ML-r2SCAN with HSE06's shift gives amorphous Al67Zr14Si11Ti8 oxide (remark: a learned potential made the glass; this method failed a lab check) a predicted optical band gap E_g from the Tauc plot of 4.48 eV.
ML-r2SCAN with HSE06's shift gives Ba22Sb30Se6Te42 glass (remark: a learned potential made the glass; this method failed a lab check) a predicted optical band gap E_g from the Tauc plot of 1.18 eV.
ML-r2SCAN with HSE06's shift predicts that Si0.43Ti0.41Zr0.16OxNy glass (N/(N+O) = 0.5) (remark: a learned potential made the glass; this method failed a lab check) has a predicted optical band gap E_g from the Tauc plot of 3.23 eV.
ML-r2SCAN with HSE06's shift predicts that Hf0.44Al0.35Si0.21O1.825 glass (remark: a learned potential made the glass; this method failed a lab check) has a predicted optical band gap E_g from the Tauc plot of 5.86 eV.
ML-r2SCAN with HSE06's shift gives Sn0.33Si0.23Hf0.23Zr0.21OxNy glass (N/(N+O) = 0.5) (remark: a learned potential made the glass; this method failed a lab check) a predicted optical band gap E_g from the Tauc plot of 2.96 eV.
ML-r2SCAN with HSE06's shift predicts that In9S65Te26 glass (remark: a learned potential made the glass; this method failed a lab check) has a predicted optical band gap E_g from the Tauc plot of 0.96 eV.
ML-r2SCAN with HSE06's shift gives Na0.54La0.26Hf0.2O1.06 glass (remark: a learned potential made the glass; this method failed a lab check) a predicted optical band gap E_g from the Tauc plot of 4.55 eV.
ML-r2SCAN with HSE06's shift gives Si0.7B0.18Ba0.12O1.79 glass (remark: a learned potential made the glass; this method failed a lab check) a predicted optical band gap E_g from the Tauc plot of 6.80 eV.
ML-r2SCAN with HSE06's shift gives Ga25Ge28S17Te30 glass (remark: a learned potential made the glass; this method failed a lab check) a predicted optical band gap E_g from the Tauc plot of 0.80 eV.
ML-r2SCAN with HSE06's shift gives amorphous Mg74La15Al11 oxide (remark: a learned potential made the glass; this method failed a lab check) a predicted optical band gap E_g from the Tauc plot of 5.00 eV.
ML-r2SCAN with HSE06's shift predicts that Ti0.61La0.21Nb0.18O1.985 glass (remark: a learned potential made the glass; this method failed a lab check) has a predicted optical band gap E_g from the Tauc plot of 4.20 eV.
ML-r2SCAN with HSE06's shift predicts that Ag8Sb44Se48 glass (remark: a learned potential made the glass; this method failed a lab check) has a predicted optical band gap E_g from the Tauc plot of 0.85 eV.
ML-r2SCAN with HSE06's shift gives Si0.5La0.39Zr0.11OxNy glass (N/(N+O) = 0.36) (remark: a learned potential made the glass; this method failed a lab check) a predicted optical band gap E_g from the Tauc plot of 3.97 eV.
ML-r2SCAN with HSE06's shift gives In24Se73Sn3 glass (remark: a learned potential made the glass; this method failed a lab check) a predicted optical band gap E_g from the Tauc plot of 1.21 eV.
ML-r2SCAN with HSE06's shift gives B0.4Hf0.36La0.24O1.68 glass (remark: a learned potential made the glass; this method failed a lab check) a predicted optical band gap E_g from the Tauc plot of 5.94 eV.
ML-r2SCAN with HSE06's shift gives Al0.81La0.19OxNy glass (N/(N+O) = 0.5) (remark: a learned potential made the glass; this method failed a lab check) a predicted optical band gap E_g from the Tauc plot of 4.17 eV.